ML-DFT (r2SCAN) predicts that crystalline Ti₃ZrC₄ on top of a-HfSiO₄, with 7 interfacial O atoms per nm² (remark: a learned potential made the glass; this method failed a lab check) has a metal gate effective work function of 4.0 eV. ML-DFT (r2SCAN) gives La11Pd4Cd9 (P-4) a bulk modulus B_0 of 53 GPa. ML-r²SCAN with HSE06 band edges predicts that O vacancy in Sr4ZnO5 (C2/m) (in the growth that favours it most) (remark: further charges may be stable) has a midgap formation energy of 0.8 eV. ML-hybrid DFT (HSE06) predicts that CuHgAlTe₃ (copper mercury aluminum telluride) (P-1, No. 2) has a predicted bandgap of 1.2 eV.